According to ML-r2SCAN, a neutral Ca-site vacancy (V_Ca) in Ca3In2Ti3O12 (Ia-3d) (under calcium-rich conditions) has an E_f of 10.6 eV.

At the ML-r2SCAN level, a neutral Co vacancy in CoNi3Nb4 (Imm2) (Co-rich) shows an E_f of 2.0 eV.

At the ML-r2SCAN level, a neutral N-site vacancy (V_N) in MnZr3N4 (I4/mmm) (under nitrogen-rich conditions) shows an E_f of 2.9 eV.

According to ML-r2SCAN, a neutral O vacancy in Ba2SrC6O6N6 (R-3) (O-rich) has an E_f of 4.7 eV.

At the ML-r2SCAN level, a neutral O-site vacancy (V_O) in Be4SbO7 (F-43m) (under oxygen-rich conditions) shows an E_f of 0.4 eV.

According to ML-r²SCAN+rVV10, a neutral Hf-site vacancy (V_Hf) in HfS2 (P-3m1) (under hafnium-rich conditions) has an E_f of 8.6 eV.

According to ML-r2SCAN, a neutral N-site vacancy (V_N) in Hf6NbN8 (Fm-3m) (under nitrogen-rich conditions) has an E_f of 3.1 eV.

At the ML-r2SCAN level, a neutral Si-site vacancy (V_Si) in ordered ScGe0.25Si0.75 (Pmm2) (under silicon-rich conditions) shows an E_f of 2.4 eV.